Surrogate-model predictions

A nearest-neighbor pair of a C atom at an interstitial site and P at a Si site in silicon was studied in estimated HSE06, where its binding energy for all-neutral constituents equals 0.99 eV.
Within surrogate HSE06, Ta on the Al site next to an extra, interstitial O atom in α-Al2O3 is found to have a stabilization energy of the pair in Ta_Al(+1) + O_i(-2) → Ta_Al–O_i(-1) of 2.15 eV.
Within ML-HSE06, a complex of one Si atom in place of a host Hf atom and the Ni interstitial at nearest-neighbour separation in zircon-type HfSiO4 is found to have a binding energy at E_F = the valence band's top of 0.67 eV.
Within surrogate HSE06, a complex of a Ca atom occupying a Ga site and Nb replacing a Ga atom in wurtzite GaN [P63mc] (remark: shallow levels aren't counted) is found to have a thermodynamic charge transition level (+1/0) from the valence band of 2.61 eV.